ML-r²SCAN+rVV10 predicts that Li(110)/SrHfO3(001) (orthorhombic perovskite type) (remark: this method failed a lab check) has a W_sep of 1.25 J m⁻². ML-r²SCAN+rVV10 gives C32H26N2O12 in P-1, triclinic a hole effective mass m_p* of 9.5 m_0. ML-r²SCAN with HSE06 band edges gives RhSn2 on GaP(001) (remark: this method failed a lab check) an n-type Schottky barrier height of 1.33 eV. ML-r2SCAN meta-GGA predicts that Sc4InIr2 in R3m, rhombohedral has a shear modulus of 35.0 GPa. ML-DD-RSH-CAM predicts that Sb on Te's site in InGeTe3 in P-31m (remark: further charges may be stable) has a (+1/0) level relative to the valence band maximum of 0.25 eV. ML-r²SCAN+rVV10 gives amorphous indium-antimony-tellurium (9 at.% In, 25 at.% Sb and 66 at.% Te) (remark: a learned potential made the glass) an energy of formation ΔE_f of -0.05 eV per atom. ML-r²SCAN+rVV10 gives Ge3Te2Se in C2/m, monoclinic (remark: without LO-TO splitting) a highest optical phonon frequency at Γ of 171 cm⁻¹. ML-r²SCAN+U gives Sr3MnV4O14 in P1, triclinic a shear modulus of 30.6 GPa. ML-r2SCAN meta-GGA gives Pr9Cu3AsP7 in P-3m1, trigonal (remark: 4f levels left out) a predicted E_gap of 0.00 eV. ML-r²SCAN with HSE06 band edges gives a Mg-on-Li substitution in Ba4Li4Sc4S9O3 in P21, monoclinic (at the defect's most favorable μ limit) (remark: further charges may be stable) a formation energy with the Fermi level at midgap of -0.47 eV. ML-r2SCAN meta-GGA predicts that LuHgIn in P-62m has a direction-averaged coefficient of linear thermal expansion (CLTE) at 300 K of 16.1 ppm/°C. ML-r²SCAN with HSE06 band edges predicts that a Mn-on-Y substitution in Y2O3 (yttrium sesquioxide) in Ia-3, cubic (remark: further charges may be stable) has a (+1/0) level relative to the valence band maximum of 2.10 eV. ML-r2SCAN meta-GGA gives SrSc2SiGe2S10 in Cm, monoclinic an E_f of -1.31 eV per atom. ML-r2SCAN meta-GGA gives a neutral vacant Ra site in RaTa4O6 in P4/mmm, tetragonal (μ_Ra at the Ra-rich limit) an E_form of 3.30 eV. ML-r2SCAN meta-GGA gives LaY7Pt16 in P4mm, tetragonal an E_f of -1.17 eV per atom. ML-r²SCAN+U gives K2Nb3O8 in P-1, triclinic a shear modulus of 33.3 GPa. ML-r²SCAN+rVV10 gives P63/mmc GaSe(0001) on I41/amd YPO4(100) (remark: this method failed a lab check) a W_sep of 0.30 J m⁻². an ML model of a learned potential predicts that amorphous Al-Y-La-Si-O (cation ratio Al:Y:La:Si = 37:35:18:10) has a mass per unit volume of 4.44 g/cc. ML-r²SCAN+rVV10 with HSE06 band edges gives Co2B(101) on top of CaMg2As2(0001) (remark: this method failed a lab check) an n-type Schottky barrier height of 0.84 eV. ML-HSE06, on the structure from r²SCAN predicts that TlSc15Ta16O64 in C2, monoclinic has an optical dielectric constant ε_∞ calculated with HSE06 of 4.47. ML-r2SCAN meta-GGA gives NbSi in Pnma (remark: without LO-TO splitting) a highest optical phonon frequency at Γ of 429 cm⁻¹. ML-HSE06 with spin–orbit coupling predicts that the InGaAs (In fraction 0.6875)/InAs interface on a (001) AlAs0.3125Sb0.6875 substrate (remark: this method failed a lab check) has a valence-band offset (In0.6875Ga0.3125As minus InAs) of -0.01 eV. ML-r²SCAN with HSE06 band edges predicts that the ScIr/3C-SiC(001) metal-semiconductor junction (remark: this method failed a lab check) has an n-type Schottky barrier height of 0.39 eV. ML-r²SCAN+rVV10 predicts that ScAl3(110) covered by MgS(100) (remark: this method failed a lab check) has a W_sep of 1.02 J m⁻². ML-HSE06 hybrid DFT predicts that a Ni-on-Ga substitution in RbTlGaAlS4 in C2/c, monoclinic (remark: further charges may be stable) has an acceptor ionization energy (0/-1) of 0.75 eV. ML-r²SCAN+rVV10 predicts that Ba2La2GeS3 in Pmma, orthorhombic has a Drude plasma frequency of 1.09 eV. ML-r2SCAN meta-GGA predicts that W3Nb on amorphous ZrO2 (remark: a learned potential made the glass) has an ideal work of separation with unrelaxed surfaces of 3.28 J m⁻². ML-r²SCAN+U predicts that Sr2CoTeO6 in P-1, triclinic has a shear modulus of 46.6 GPa. ML-r2SCAN meta-GGA gives the (10-12) facet of Nb5Si3C in P63/mcm, hexagonal a vacuum work function of 4.01 eV. ML-HSE06 with spin–orbit coupling predicts that the InGaAs (In fraction 0.5625)/MgSe interface on a (001) GaSb substrate (remark: this method failed a lab check) has a conduction-band offset (MgSe minus In0.5625Ga0.4375As) of 1.25 eV. ML-HSE06 hybrid DFT gives Ba6GeO8 in I41/amd, tetragonal a clamped-ion dielectric permittivity ε(∞) of 3.47. an ML model of the study of adsorption in HSE06 (starting from r²SCAN+rVV10's structures) gives the (110) surface of ScCuSeS in P21/c a HSE06-calculated oxygen adsorption energy ΔE_O of 1.32 eV.